Predictions of a model fitted to DFT for known or invented materials (not calculations).

Calculations on Nd5Pd2Bi (I4/mcm) with ML-r2SCAN meta-GGA yield a bulk modulus of 56 GPa.